Task: estimate the ML-r²SCAN with HSE06 band edges result for the interface between Sc₃RuC₄ and BeTe (110) (remark: this method failed a lab check).
Answer: n-type Schottky barrier height 1.33 eV

Q: What does ML-r²SCAN+rVV10 give for the point defect V_Cs⁰ in monoclinic Cs4 O4 Os1 in P2₁/c (Cs-rich)?
A: The energy of formation is 1.68 eV.

Task: estimate the ML-r²SCAN+rVV10 result for orthorhombic As1 Ba2 Ga1 O5 in Cmc2₁.
Answer: m_h* 2.75 m₀

Task: estimate the ML-r²SCAN+rVV10 with HSE06 band edges result for hexagonal close-packed Os (101̄0)/tetragonal Sr₄P₂O (001) (remark: this method failed a lab check).
Answer: n-type Schottky barrier height 0.16 eV

Task: estimate the ML-r²SCAN+rVV10 with HSE06 band edges result for monolayer ZrSe3 on CoSi2(111) (remark: this method failed a lab check).
Answer: n-type Schottky barrier height 0.33 eV

Q: What does ML-HSE06 with spin–orbit coupling give for the Hg₀.₆₈₇₅Zn₀.₃₁₂₅S₀.₅Te₀.₅/Al₀.₈₇₅In₀.₁₂₅Sb heterojunction grown on GaAs(110) (remark: this method failed a lab check)?
A: The valence-band offset (first layer minus the second layer) is -0.59 eV.

Task: estimate the ML-PBEsol with spin–orbit coupling result for tetragonal Ge3 Hf2 Rh5 Zr3 in P4/mmm.
Answer: electrical resistivity at 300 K 57 uOhm cm

Q: What does ML-r²SCAN give for the interface between Cr₃Si and c-BN (001)?
A: The specific interface energy γ_i is 4.44 J/m^2.